The ML-estimated polycrystalline Young's modulus of Y2GaSn9 is 43 GPa.